Q: What does ML-r2SCAN+rVV10 give for tetragonal La2O2Te (103)/tetragonal Cu2ZnGeSe4 (101) (remark: this method failed a lab check)?
A: The work of separation is 0.76 J/m².

Q: What does ML-r2SCAN+rVV10 give for rhombohedral KErS2 (10-14)/cubic Na2O (111) (remark: this method failed a lab check)?
A: The work of separation is 0.63 J/m².

Q: What does ML-r2SCAN+rVV10 give for Fd-3m ZrW2(100) on Pnma IrGe(101) (remark: this method failed a lab check)?
A: The work of separation is 4.88 J/m².

Q: What does ML-r2SCAN+rVV10 give for tetragonal Ta2Ni (211)/orthorhombic Cu2MgSiSe4 (010) (remark: this method failed a lab check)?
A: The work of separation is 2.34 J/m².

Q: What does ML-r2SCAN+rVV10 give for R3m NiS(10-11) on P4/nmm SnO(001) (remark: this method failed a lab check)?
A: The work of separation is 0.76 J/m².

Task: estimate the ML-r2SCAN+rVV10 result for P63/mmc InGaO3(11-20) on Fd-3m Lu2Sn2O7(110) (remark: this method failed a lab check).
Answer: work of separation 1.58 J/m²

Q: What does ML-r2SCAN+rVV10 give for orthorhombic PtO2 (010)/cubic BaZrO3 (100), coincidence cell 3 (remark: this method failed a lab check)?
A: The work of separation is 1.67 J/m².

Q: What does ML-r2SCAN+rVV10 give for P4/nmm CaHBr(001) on P3221 SiO2(10-11), fit 2 (remark: this method failed a lab check)?
A: The work of separation is 0.85 J/m².